Learned estimates of DFT results:

ML-DFT-r2SCAN run on elpasolite F₆HoNaRb₂ finished: bulk modulus B = 40.9 GPa
ML-DFT-r2SCAN run on Cu2SiTe3 (space group C2/m), Cu and Si on each other's sites, charge: 0 finished: swap energy ΔE_swap for two nearby atoms = 1.27 eV
ML-DFT-HSE06 run on Mg5Mn5Cd3Hg2P10 (space group P21/c) finished: estimated electronic band gap = 1.03 eV
ML-RPBE run on ZrCuRhAs (space group P4/nmm), (210) surface finished: RPBE adsorption energy of Cl = -1.76 eV